Estimates from a network trained on simulations for possibly hypothetical materials (not simulated directly)

Calculations on Hf4Sb5 (I4/m, tetragonal) with ML-r2SCAN meta-GGA yield an energy of cohesion of 4.8 eV atom⁻¹.
Calculations on Cs3Li2CuTe3 (Cmme, orthorhombic) with ML-r2SCAN+rVV10 shifted to the HSE06 gap yield a refractive index at 589 nm for light polarized along c of 2.4.